Estimates from a network trained on simulations for materials that may not exist (not calculations)

Ru (ruthenium) in #194, Sb at infinite dilution; ML-r2SCAN; dissolution energy from the elemental solute: 1.01 eV